ML estimates for real and hypothetical materials

crystal  space group  case  method  remark  result
Au5SnSi  P4/mmm  -  ML-r2SCAN  -  bulk modulus B 119 GPa
KCrTeO6(NO3)  P21/c, no. 14  -  ML-r2SCAN  -  conduction-band effective mass 16.5 m₀
Ti(10-11)/MoS2 monolayer  -  -  ML-r2SCAN+rVV10  -  unrelaxed work of separation W_sep 3.86 J m⁻²
CsAgMoS4  I-4, no. 82  -  ML-r2SCAN+rVV10  -  isotopically pure average lattice thermal conductivity at 300 K (r2SCAN, BTE) 0.59 W m-1 K-1
Gd2GaSbO7  Imma  -  ML-HSE06  -  high-frequency dielectric constant 3.94
Ba3TaSb3O  Pnma, no. 62  -  ML-r2SCAN+rVV10  -  isotopically pure average lattice thermal conductivity at 300 K (r2SCAN, BTE) 1.69 W m-1 K-1
Y2O3  P-3m1, no. 164  oxygen vacancy  ML-r2SCAN with HSE06 band edges  further charges may be stable  (+1/0) donor level above the valence band 4.31 eV
Ca0.5Pb0.5Zr0.5Hf0.5O3/SrHfO3 heterojunction grown on PbHfO3(001)  -  -  an ML model of a dielectric-dependent hybrid + spin-orbit coupling  this method failed a lab check  conduction-band edge of the second layer above that of the first layer 0.51 eV
(010)-oriented Fe2O3 surface  P21/c, no. 14  from the bulk band edges  ML-HSE06  -  ionization potential 7.49 eV
BeB2N2  R-3m  N vacancy  ML-r2SCAN with HSE06 band edges  further charges may be stable  (+1/0) donor level above the valence band 1.86 eV
(102)-oriented LaCo2F7 surface  P21, no. 4  from the bulk band edges  ML-r2SCAN+U  -  ionization potential 6.73 eV
Pd(001) deposited on orthorhombic perovskite-structured LaGaO3(100)  -  -  ML-r2SCAN+rVV10 with HSE06 band edges  -  Φ_Bn 2.60 eV
Ba2MgZn4Sn3  P-4m2, no. 115  -  ML-PBEsol  -  shear modulus of elasticity 28.4 GPa
a-Si42Te33Se25  -  -  ML-r2SCAN+rVV10  a learned potential made the glass  Young's modulus (Y) 21.3 GPa
(20-1)-oriented MgCaCuO3 surface  C2/m, no. 12  from the bulk band edges  ML-r2SCAN  -  ionization potential 3.60 eV
NaHoSe2  R-3m, no. 166  -  ML-r2SCAN  -  high-frequency dielectric constant ε_∞ (r2SCAN) 5.44
amorphous 95.3HfO2-4.7Li2O (mol%)  -  -  ML-r2SCAN+rVV10  a learned potential made the glass  gravimetric density 9.22 g/cm³
orthorhombic CuTe(001)/rhombohedral KNdTe2(10-11) interface  -  -  ML-r2SCAN+rVV10 with HSE06 band edges  this method failed a lab check; 4f levels left out  Φ_Bn 1.29 eV
(010)-oriented Pd7Au2 surface  P21/c, no. 14  -  ML-r2SCAN  -  work function φ 5.16 eV
Mn2Be2Si3PbO11  Pnma  -  ML-r2SCAN+U and HSE06  -  high-frequency dielectric constant 3.18
interface between largely disordered CdHf and amorphous HfO2  -  -  ML-r2SCAN  a learned potential made the glass  unrelaxed work of separation 2.94 J m⁻²
Cu(001) deposited on litharge-structured PbO(001)  -  -  ML-r2SCAN+rVV10 with HSE06 band edges  -  Φ_Bn 0.65 eV
Cr4MnHf2O12  R-3m, no. 166  -  ML-r2SCAN  -  ΔE_f -2.74 eV per atom
Ba2Mg4GaSi3  P-3m1  Si migration by the vacancy mechanism, path: the easiest  ML-r2SCAN on a learned potential's paths  -  activation energy for migration 1.47 eV
(112)-oriented Ti5SnSb2 surface  I4/mcm, no. 140  -  ML-r2SCAN  -  work function φ 3.80 eV
Mg2Ga2GeTe3  P21, no. 4  carriers: holes  ML-HSE06 with spin-orbit coupling where it matters, averaged at 300 K, over all directions  -  ⟨m_h*⟩ (HSE06) 0.48 m₀
amorphous 82.8TeO2-7.5Nb2O5-9.7TiO2 (mol%)  -  -  ML-r2SCAN+rVV10  a learned potential made the glass  gravimetric density 5.31 g/cm³
(10-1)-oriented Mn6Fe7 surface  Cm, no. 8  -  ML-r2SCAN  -  surface energy γ 2.10 J m⁻²
Ti2Ga/diamond(111) contact  -  -  ML-r2SCAN with HSE06 band edges  this method failed a lab check  Φ_Bn 3.90 eV
I-43d Y2C3(100) on Pa-3 PtP2(100)  -  -  ML-r2SCAN+rVV10 with HSE06 band edges  this method failed a lab check  Φ_Bn 0.93 eV
interface between largely disordered Au3Ca and amorphous ZrO2  -  -  ML-r2SCAN  a learned potential made the glass; this method failed a lab check  effective work function of the metal on the dielectric 3.96 eV
Ho4Zr3O12  P1, no. 1  evaluated at temperature T = 300 K  ML-r2SCAN  -  κ_lat without phonon-isotope scattering 3.7 W m-1 K-1